At the ML-r2SCAN+rVV10 with HSE06 band edges level, the Al(001)/CaTiO₃(001) interface shows a Schottky barrier to the conduction band of 0.00 eV. At the ML-r2SCAN+rVV10 level, the Sr₃SnO(100) (Pm-3m)/ZrO₂(110) (P2₁/c) interface, lattice match 2 (remark: this method failed a lab check) shows a work of interfacial separation of 1.47 J/m^2. At the ML-r2SCAN level, the (011) surface of Mg6Au5Ge (Immm) shows a surface energy per unit area of 0.89 J/m^2. According to ML-r2SCAN with HSE06 band edges, HfNi2Si2 on α-Ga2O3(0001) (remark: this method failed a lab check) has a Schottky barrier to the conduction band of 0.16 eV. According to ML-r2SCAN, Sc5Sn3 on β-Ga2O3(100) has an interface energy per unit area of -4.30 J/m^2. At the ML-HSE06 + spin-orbit coupling level, the Ga₀.₈₁₂₅Al₀.₁₈₇₅As/In₀.₅Al₀.₅As₀.₇₅P₀.₂₅ heterojunction on InP(001) (remark: this method failed a lab check) shows a band offset CBM(In₀.₅Al₀.₅As₀.₇₅P₀.₂₅) − CBM(Al₀.₁₈₇₅Ga₀.₈₁₂₅As) of 0.25 eV. According to ML-r2SCAN, PbMg₈Cd₇O₁₆ (P-1) has an isotopically pure average lattice thermal conductivity at room temperature (r2SCAN, BTE) of 4.0 W/m·K. At the ML-r2SCAN, from the Fermi surface level, Pa3VRu2C2 (I-4m2) shows an average plasma frequency ω_p of 2.66 eV. At the ML-r2SCAN+rVV10 level, the Co₂MnSi(110) (Fm-3m)/GaAs(110) (F-43m) interface (remark: this method failed a lab check) shows a work of interfacial separation of 2.23 J/m^2. According to ML-r2SCAN, Na₂MgS₂ (Ibam) has a hole mass of 1.97 m0. According to ML-r2SCAN+rVV10, the (001) surface of CoS (P4/nmm) has an electron work function of 5.04 eV. At the ML-r2SCAN level, Sn and Fe on each other's sites in Fe2SnGe (P21212) (charge: 0) shows a ΔE for site exchange of a nearby atom pair of 1.67 eV. At the ML-r2SCAN+rVV10 with HSE06 band edges level, AlGaN₂(100) (Pmc2₁) [wurtzite (11-20)] contacted by Ag(111) (Fm-3m), lattice match 2 (remark: this method failed a lab check) shows a Schottky barrier to the conduction band of 2.04 eV. According to ML-r2SCAN+rVV10, a (211)-oriented Ca₂AgPt surface (Pm-3m) has a surface energy per unit area of 0.91 J/m^2. According to ML-r2SCAN, a (110)-oriented Fe₂GeIn surface (Fm-3m) has an electron work function of 4.38 eV. According to ML-HSE06, N on S's site in Ac4La2Cu3Sb3S15 (C2221) (remark: further charges may be stable) has an acceptor level (0/-1) above E_v of 0.23 eV. According to ML-r2SCAN, an amorphous SiO₂–HfO₂ dielectric stack incorporating a layer of In–Ba–O with cation fractions of 75% In and 25% Ba (remark: a learned potential made the glass; this method failed a lab check; the HfO2 is largely crystalline) has a threshold voltage shift of -0.603 V. According to ML-r2SCAN, the (110) surface of GaZr3N5 (Cm) has a surface energy per unit area of 1.33 J/m^2. According to ML-r2SCAN, a film of PdH on InAlAs₂(110) has an interface energy per unit area of -0.19 J/m^2. At the ML-r2SCAN+rVV10 with HSE06 band edges level, PtO₂(010) (Pnnm) on Si(110) (Fd-3m), lattice match 2 shows a band offset VBM(PtO₂) − VBM(Si) of -0.86 eV. At the ML-r2SCAN+rVV10 with HSE06 band edges level, the Au(001)/ZnWO₄(010) interface shows a Schottky barrier to the conduction band of 1.16 eV. At the ML-r2SCAN level, a (331)-oriented cubic Laves phase HfMo₂ surface shows a surface energy per unit area of 3.00 J/m^2. At the ML-HSE06 level, amorphous Si64Mg36 oxide (remark: a learned potential made the glass) shows an estimated gap with tail states of 5.49 eV. According to ML-HSE06, CeTh2Cd3P6O24 (P-1) has an estimated E_gap of 3.17 eV. At the ML-r2SCAN level, Ti6TlSn (Pm-3) shows a free-carrier plasma frequency of 2.29 eV. According to ML-r2SCAN+rVV10, amorphous B44W30Si26 oxynitride with 20% N (remark: a learned potential made the glass) has a material density of 4.05 g/cm^3. At the ML-r2SCAN level, Ta2Co21B6 (P-3m1) shows an electrical resistivity at 300 K of 57 micro-ohm cm. At the ML-r2SCAN level, a (01-13)-oriented MoNb₃C₄ surface (P-3m1) shows an electron work function of 3.86 eV. According to ML-r2SCAN, NaCa₇ (Fm-3m) has a formation enthalpy of 0.03 eV per atom. According to ML-r2SCAN, HfZrRuTe (P4/nmm) has an incompressibility of 97 GPa. At the ML-HSE06 level, a (010)-oriented Zn₂V₂O₇ surface (C2/c) (from the bulk band edges) shows an ionization potential (IP) of 8.26 eV. At the ML-HSE06 level, a (110)-oriented Gd₃GaO₆ surface (Cmc2₁) (from the bulk band edges) shows an ionization potential (IP) of 6.07 eV.